Approximate values from a learned model for real and hypothetical materials (not calculations)

ZnLa3O(211) surface (Imma)
functional: ML-r2SCAN
work function: 2.72 eV

ReV2(001) surface (I4/mmm)
functional: ML-r2SCAN
work function: 3.76 eV